ML-DFT (r2SCAN) gives S as a dilute alloying solute in face-centered cubic Pt a heat of solution ΔH_sol from the pure element of 1.76 eV.

ML-DFT (r2SCAN) predicts that Be₃Ge₈Ir₄ScSiTi₁₀ [P4mm, tetragonal] has a bulk modulus B0 of 159 GPa.

an ML model of a dielectric-dependent hybrid with spin–orbit coupling predicts that K0.5Na0.5TaO3/BaZr0.25Ti0.75O3 on AgTaO3(001) (remark: this method failed a lab check) has a CBM of BaZr₀.₂₅Ti₀.₇₅O₃ relative to K₀.₅Na₀.₅TaO₃ of -0.30 eV.

ML-r2SCAN, quasi-harmonic to first order gives AlReSi₂Zn [I4mm, tetragonal] an average linear CTE at 300 K (r2SCAN) of 8.8 10⁻⁶/K.

ML-DFT (r2SCAN) predicts that RbKBiF6 [P-31c] has a formation enthalpy of -2.59 eV atom⁻¹.

ML-DFT (r2SCAN) gives a crystalline Tc₃Ta/a-HfO₂ gate stack, with 2 O/nm² at the interface (remark: a learned potential made the glass) a W_sep (unrelaxed) of 2.82 J m⁻².

ML-DFT (r2SCAN) gives In₃Mg₂ [P3̄m1, trigonal] an intrinsic resistivity at 300 K of 11.2 micro-ohm cm.

ML-DFT (r2SCAN) predicts that Li₃Pd₂Th [C2/m, monoclinic] has an intrinsic resistivity at 300 K of 42.0 micro-ohm cm.

ML-r2SCAN+rVV10 gives As₂La₃PY₃ [R3m, rhombohedral] a G-modulus of 28.9 GPa.

ML-HSE06 with spin–orbit coupling predicts that Al₀.₁₂₅In₀.₈₇₅P/Al₀.₆₈₇₅In₀.₃₁₂₅As (substrate: GaAs₀.₃₁₂₅Sb₀.₆₈₇₅(110)) (remark: this method failed a lab check) has a CBM of In₀.₃₁₂₅Al₀.₆₈₇₅As relative to In₀.₈₇₅Al₀.₁₂₅P of 0.29 eV.

ML-HSE06 with spin–orbit coupling gives MgSe/Ge₀.₂₅Si₀.₇₅ (substrate: Ge(110)) (remark: this method failed a lab check) a CBM of Si₀.₇₅Ge₀.₂₅ relative to MgSe of -0.51 eV.

ML-DFT (r2SCAN) gives the neutral Sc vacancy in B₂Rh₃Sc [P6/mmm, hexagonal] (Sc-rich conditions) an E_f of 3.08 eV.

ML-r2SCAN+U gives Ca3Ti6V8Fe9H3O36 [Pm] a hole effective mass of 12.0 m_0.

ML-hybrid DFT (HSE06) gives amorphous Ge-Sc-O (cation ratio Ge:Sc = 83:17) (remark: a learned potential made the glass) an estimated band gap (tail states included) of 4.73 eV.

ML-r2SCAN with HSE06 band edges predicts that the Bi self-interstitial in BiO₄Ta [I4₁/a, tetragonal] (remark: further charges may be stable) has an acceptor level (0/-) above Ev of 3.42 eV.

ML-r2SCAN+U gives NiP₅S₁₄ [P2₁/c, monoclinic] a hole effective mass of 4.9 m_0.

ML-BEEF-vdW, on RPBE's structures predicts that a (1 3 1)-oriented N₅Nb₆ surface [C2/m, monoclinic] has a H adsorption energy (BEEF-vdW) of -0.35 eV.

ML-r2SCAN+rVV10 predicts that ordered Hg₀.₂₅Cd₀.₇₅Se [Pmn2₁, orthorhombic] has a mean κ_lat at 300 K with no phonon–isotope scattering (r2SCAN phonon BTE) of 1.04 W/mK.

ML-DFT (r2SCAN) gives Ag₈AuF₆ [R3̄, rhombohedral] an estimated band gap of 0.00 eV.

ML-DFT (r2SCAN) gives As₃Au₅F₅Ra₅Ti₂ [P4/nmm, tetragonal] a G-modulus of 27.6 GPa.

an ML model of the study of adsorption in HSE06+D4 (starting from r2SCAN's structures) gives a (0001)-oriented Ir₃ScZr₂ surface [P6₃/mmc, hexagonal] a H* adsorption energy ΔE_ads (hybrid DFT, HSE06+D4) of -0.98 eV.

ML-r2SCAN+rVV10 predicts that amorphous SiBON (28.3 at.% Si, 14.6 at.% B, 14.9 at.% O and 42.3 at.% N) (remark: a learned potential made the glass) has a mass per unit volume of 2.66 g/cm^3.

ML-r2SCAN+rVV10 predicts that Ga(010) on MgAl2O4(001) (spinel structure) (remark: this method failed a lab check) has a W_sep of 0.42 J m⁻².

ML-r2SCAN with hybrid band edges predicts that the interface between a-GaYO₃ and Si (remark: a learned potential made the glass; this method failed a lab check) has a conduction-band offset ΔEc (GaYO₃ relative to Si) of 0.76 eV.